Surrogate-model predictions (not calculations)

β-(Al₀.₇₅Ga₀.₂₅)₂O₃/β-Ga₂O₃ interface on a (010) β-Al₁.₅In₀.₂₅Ga₀.₂₅O₃ substrate by an ML model of a dielectric-dependent hybrid with spin–orbit coupling (remark: this method failed a lab check) => electron barrier from the first layer into the second -1.53 eV
β-Al₀.₇₅In₀.₅Ga₀.₇₅O₃/β-(Al₀.₇₅Ga₀.₂₅)₂O₃ interface on a (001) β-Ga₂O₃ substrate by an ML model of a dielectric-dependent hybrid with spin–orbit coupling (remark: this method failed a lab check) => electron barrier from the first layer into the second 1.20 eV